| Compound | Space group | Theory | Δn |
|---|---|---|---|
| Al2MgTe4 | I-4 | ML-HSE06 | 0.021 |
| Mg4P6N12O | I-43m | ML-r2SCAN | 0.003 |
| FeKI3 | Pnma | ML-HSE06 | 0.083 |
| gadolinium orthoniobate | I41/amd | ML-r2SCAN | 0.135 |
| BiK3As6S12 | P-3 | ML-HSE06 | 0.471 |
| BaMgTeO5 | C2/c | ML-r2SCAN | 0.055 |
| AuYCaSe3 | Cmcm | ML-HSE06 | 0.130 |
| Tb4Sb4Se3S7F3 | Pc | ML-HSE06 | 0.694 |
| Sr3Li2Sm2GeO9 | P21/c | ML-HSE06 | 0.024 |
| Sb4O2TeSeS2 | Cm | ML-HSE06+D3, of the electrons alone, at long wavelengths | 0.830 |
| Al3TlS5 | C2/m | ML-r2SCAN | 0.108 |
| europium calcium oxoborate | Cm | ML-r2SCAN and HSE06 | 0.035 |